Estimates for ideal, clean interfaces

{"compound": "Pb(001) deposited on Ta-terminated TaN(10−12) (tungsten carbide structure)", "method": "surrogate r2SCAN+rVV10", "remark": "this method has passed no lab check, and failed one on pairs that react", "work of separation (WoS) [J/m2]": 2.3}
{"compound": "TiB(001) deposited on Ba2ZrO4(001)", "method": "surrogate r2SCAN+rVV10", "remark": "this method failed a lab check: work of separation", "work of interfacial separation [J/m2]": 1.6}
{"compound": "TiIr3(111) deposited on Lu(0001)", "method": "surrogate r2SCAN+rVV10", "work of interfacial separation [J/m2]": 4.6}
{"compound": "Fm-3m ScS(100) on I41/a SrWO4(112)", "method": "surrogate r2SCAN+rVV10", "remark": "this method failed a lab check: work of separation", "work of interfacial separation [J/m2]": 0.8}
{"compound": "NbSe2(0001) deposited on AuI(001)", "method": "surrogate r2SCAN+rVV10", "remark": "this method failed a lab check: work of separation", "work of interfacial separation [J/m2]": 0.3}
{"compound": "CuAu(101) deposited on WB(112)", "method": "surrogate r2SCAN+rVV10", "work of interfacial separation [J/m2]": 3}
{"compound": "Na2S(110) deposited on RbHoSe2(10-14)", "method": "surrogate r2SCAN+rVV10", "work of interfacial separation [J/m2]": 0.6}
{"compound": "Pm-3m ScRh3(100) on C2/c Ta2O5(110)", "method": "surrogate r2SCAN+rVV10", "remark": "this method failed a lab check: work of separation", "work of interfacial separation [J/m2]": 1.9}
{"compound": "Pb(111) deposited on Ba4As2O(001)", "method": "surrogate r2SCAN+rVV10", "remark": "this method failed a lab check: work of separation", "work of interfacial separation [J/m2]": 0.9}
{"compound": "SrHBr(001) deposited on NdOCl(001)", "method": "surrogate r2SCAN+rVV10", "work of interfacial separation [J/m2]": 0.6}
{"compound": "RhTe(10-10) deposited on PtAl(110)", "method": "surrogate r2SCAN+rVV10", "work of interfacial separation [J/m2]": 2.1}
{"compound": "MgAu(111) deposited on ThNi2(0001)", "method": "surrogate r2SCAN+rVV10", "work of interfacial separation [J/m2]": 2.7}
{"compound": "Ge2As2Te5(0001) deposited on Mg2NF(101)", "method": "surrogate r2SCAN+rVV10", "work of interfacial separation [J/m2]": 0.4}
{"compound": "NiAs(10-10) deposited on HgPo(110)", "method": "surrogate r2SCAN+rVV10", "work of interfacial separation [J/m2]": 1.1}
{"compound": "Fd-3m LaNi2(110) on Fm-3m Mg2Ge(110)", "method": "surrogate r2SCAN+rVV10", "remark": "this method failed a lab check: work of separation", "work of interfacial separation [J/m2]": 2.1}
{"compound": "AgAlS2(101) deposited on GaAs(100)", "method": "surrogate r2SCAN+rVV10", "work of interfacial separation [J/m2]": 1}
{"compound": "LuMg(100) deposited on BaTiF6(10-10)", "method": "surrogate r2SCAN+rVV10", "remark": "this method failed a lab check: work of separation", "work of interfacial separation [J/m2]": 1.7}
{"compound": "V3B2(100) deposited on CsF(110)", "method": "surrogate r2SCAN+rVV10", "remark": "this method failed a lab check: work of separation", "work of interfacial separation [J/m2]": 0.8}
{"compound": "ScSe(100) deposited on TbMg(100)", "method": "surrogate r2SCAN+rVV10", "work of interfacial separation [J/m2]": 2}
{"compound": "RbTmO2(10-14) deposited on Y6WO12(11-20)", "method": "surrogate r2SCAN+rVV10", "work of interfacial separation [J/m2]": 1.1}
{"compound": "Pnma La2TiO5(001) on F-43m ZnS(110)", "method": "surrogate r2SCAN+rVV10", "work of interfacial separation [J/m2]": 1.3}
{"compound": "Tl(0001) deposited on YCu5(0001)", "method": "surrogate r2SCAN+rVV10", "work of interfacial separation [J/m2]": 1.8}
{"compound": "YCo5(10-10) deposited on TiAl(101)", "method": "surrogate r2SCAN+rVV10", "work of interfacial separation [J/m2]": 4.6}
{"compound": "Ta2Si(101) deposited on NbP(101)", "method": "surrogate r2SCAN+rVV10", "work of interfacial separation [J/m2]": 3.8}
{"compound": "Au(001) deposited on Y-terminated YB2(0001) (aluminium diboride structure)", "method": "surrogate r2SCAN+rVV10", "remark": "this method has passed no lab check, and failed one on pairs that react", "work of separation (WoS) [J/m2]": 3.5}
{"compound": "PtSn(10-10) deposited on ZrTe3(10-1)", "method": "surrogate r2SCAN+rVV10", "work of interfacial separation [J/m2]": 0.9}
{"compound": "I41/amd YSi2(001) on Fm-3m Pd(111)", "method": "surrogate r2SCAN+rVV10", "work of interfacial separation [J/m2]": 4.1}
{"compound": "I4/mcm CsN3(112) on P-3m1 Hf2N2S(0001)", "method": "surrogate r2SCAN+rVV10", "work of interfacial separation [J/m2]": 0.7}
{"compound": "LaZn(110) deposited on Nb3Te4(10-10)", "method": "surrogate r2SCAN+rVV10", "work of interfacial separation [J/m2]": 1.7}
{"compound": "LaZn(100) deposited on PdGa(100)", "method": "surrogate r2SCAN+rVV10", "work of interfacial separation [J/m2]": 2.5}
{"compound": "Re(10-10) deposited on Mo2GaC(0001)", "method": "surrogate r2SCAN+rVV10", "work of interfacial separation [J/m2]": 5.9}
{"compound": "Mo2N(100) deposited on Bi4Te3(10-14)", "method": "surrogate r2SCAN+rVV10", "remark": "this method failed a lab check: work of separation", "work of interfacial separation [J/m2]": 1.5}